Approximate values: calculated results with some random noise added.

Q: What is the approximate r2SCAN segregation energy per point defect for the Cu Σ13(134) GB with a vacancy at the small-volume site and substitutional O at the large-volume site? A: about -0.9 eV.
For substitutional B on Ge site 4 (6 Ti and 2 Ge neighbors) in the film of the amorphous Ti0.50Ge0.50/Ge contact (sample 1), we find the approximate r²SCAN (VASP, relaxed) E_seg (bulk → site) to be -0.1 eV.
Approximate HSE06 predicts the migration barrier in the (0 0 1) plane for Vac_{O}-mediated Cl_{O} diffusion in tin monoxide (P4/nmm, no. 129, tetragonal, 1+ charge state) to be about 1.6 eV.
The entry for the Si0.75Ge0.25/Si(110) heterostructure with an interfacial Ge or Si atom replaced by S (1.19×10¹⁴ per cm²) (remark: the alloy is an ordered stand-in) records the approximate HSE06 partition energy ΔE_part (Si0.75Ge0.25 − Si) as about -0.1 eV.
Density functional theory with approximate PBE0 puts the E_bind (isolated defects minus complex) for (Y_{Hf}-Vac_{O})^{3-} from Y_{Hf}^{-} + Vac_{O}^{2-} for an Y-on-Hf substitution adjacent to an O vacancy defect (Y_{Hf}–Vac_{O}) in o-hafnium oxide (Pca2_1, no. 29) at about 0.32 eV.
The approximate r²SCAN+rVV10 with HSE06 band edges data give the valence band offset E_v(LaRhO3) − E_v(GaN) for Pnma LaRhO3(100) on F-43m GaN(110) as 0.2 eV.
Method: approximate r2SCAN; property: ΔE relative to the closest pair (lowest found, q = 0, d = 4.92 Å); structure: a N-on-O substitution adjacent to a Ta-on-Hf substitution (N_{O}–Ta_{Hf}) in m-hafnium oxide; value: 0.45 eV.
Based on approximate r²SCAN+rVV10, the unrelaxed W_sep for Mg(10-10)/1L-SnSe is estimated at 0.72 J m-2.
Checked the approximate r2SCAN E_seg (relative to bulk Si0.75Ge0.25) for Li as an interstitial at the interface of Si0.75Ge0.25 on Si(110) (1.19×10¹⁴ per cm²) (remark: the alloy is an ordered stand-in) and got -0.01 eV.
When a (10-14) grain boundary in Ru, second form, with O in hole 2 and C in hole 3 and C for its tight atom is treated with approximate r2SCAN, the segregation energy per point defect is about -1.87 eV.
The short answer is that the approximate r²SCAN+rVV10 with HSE06 band edges valence band offset E_v(ZrO2) − E_v(CaNb2O6) for tetragonal ZrO2(001) on a CaNb2O6(010) substrate is 0.1 eV.
For F as an interstitial at the interface of Si0.5Ge0.5 on Ge(001) (0.78×10¹⁴ per cm²) (remark: the alloy is an ordered stand-in), the approximate r2SCAN E_seg (relative to bulk Si0.5Ge0.5) is -0.11 eV.
If you need the highest TS energy among impurity hops for Vac_{Al}-mediated Nb_{Al} diffusion in aluminum (Fm-3m, no. 225, fcc), approximate r2SCAN gives about 2.30 eV.
